Surrogate-model predictions

cubic Laves phase PrPt2 (111) with a rhombohedral Sb (0001) overlayer by surrogate r²SCAN+rVV10 → work of interfacial separation 1.82 J/m^2
chalcopyrite AgGaTe2 (110) with a β′-TaRu (101) overlayer by surrogate r²SCAN+rVV10 (remark: this method failed a lab check: work of separation) → work of interfacial separation 2.08 J/m^2
hexagonal BaAgP (0001) with a tetragonal TiAl (101) overlayer by surrogate r²SCAN+rVV10 (remark: this method failed a lab check: work of separation) → work of interfacial separation 0.79 J/m^2
cubic AlAs (100) with a hexagonal Ru (10-10) overlayer by surrogate r²SCAN+rVV10 (remark: this method failed a lab check: work of separation) → work of interfacial separation 3.32 J/m^2
trigonal CaI2 (0001) with a pyrite-type CuS2 (110) overlayer by surrogate r²SCAN+rVV10 (remark: this method failed a lab check: work of separation) → work of interfacial separation 0.18 J/m^2
cubic Ir (100) with a trigonal Ti3O (10-10) overlayer by surrogate r²SCAN+rVV10 → work of interfacial separation 5.79 J/m^2
Fm-3m GdSb(100) on Fm-3m PbSe(110) by surrogate r²SCAN+rVV10 (remark: this method failed a lab check: work of separation) → work of interfacial separation 0.89 J/m^2
trigonal Ta2C (0001) with a cubic LaPt2 (111) overlayer by surrogate r²SCAN+rVV10 → work of interfacial separation 3.64 J/m^2
Pnma MoGe2(001) on Cmcm Fe3Al2Si4(010) by surrogate r²SCAN+rVV10 → work of interfacial separation 3.19 J/m^2
cubic SrO (100) with an orthorhombic SiSe2 (110) overlayer by surrogate r²SCAN+rVV10 → work of interfacial separation 0.24 J/m^2
I4/mcm Hf2Si(101) on P63/mmc TaS2(0001) by surrogate r²SCAN+rVV10 → work of interfacial separation 2.13 J/m^2
rock-salt LiF (100) with a cubic PmPo (100) overlayer by surrogate r²SCAN+rVV10 (remark: this method failed a lab check: work of separation) → work of interfacial separation 0.27 J/m^2
Pm-3m LaZn(110) on R-3m RbHoSe2(0001) by surrogate r²SCAN+rVV10 (remark: this method failed a lab check: work of separation) → work of interfacial separation 0.22 J/m^2
orthorhombic Ge2ON2 (110) with a cubic SiGe (110) overlayer by surrogate r²SCAN+rVV10 → work of interfacial separation 1.99 J/m^2
pyrochlore La2Zr2O7 (110) with a tetragonal Hf5Te4 (100) overlayer by surrogate r²SCAN+rVV10 (remark: this method failed a lab check: work of separation) → work of interfacial separation 1.16 J/m^2
La (001) deposited on Nb-terminated Nb2AlC (0001) by surrogate r²SCAN+rVV10 (remark: this method has passed no lab check, and failed one on pairs that react) → work of separation (WoS) 2.89 J/m^2
In (101) deposited on BaO (110) by surrogate r²SCAN+rVV10 (remark: this method failed a lab check: a work of adhesion's change between two substrates) → work of separation (WoS) 1.05 J/m^2
monoclinic Nb2O5 (100) with a spinel Co3O4 (111) overlayer by surrogate r²SCAN+rVV10 → work of interfacial separation 1.51 J/m^2
fluorite-type PtIn2 (111) with an orthorhombic MoP2 (021) overlayer by surrogate r²SCAN+rVV10 → work of interfacial separation 1.66 J/m^2
perovskite SrBiO3 (011) with a rhombohedral CaPdF6 (01-12) overlayer by surrogate r²SCAN+rVV10 → work of interfacial separation 1.29 J/m^2
delafossite PtCoO2 (0001) with a tetragonal Mo3B2 (110) overlayer by surrogate r²SCAN+rVV10 → work of interfacial separation 6.67 J/m^2
rhombohedral NaYS2 (10-14) with a hexagonal InGaO3 (0001) overlayer by surrogate r²SCAN+rVV10 → work of interfacial separation 0.68 J/m^2
body-centered tetragonal In (001) with a hexagonal Ti2GaC (0001) overlayer by surrogate r²SCAN+rVV10 → work of interfacial separation 3.14 J/m^2
tetragonal HfSiS (001) with a tetragonal Ti2N (111) overlayer by surrogate r²SCAN+rVV10 → work of interfacial separation 2.16 J/m^2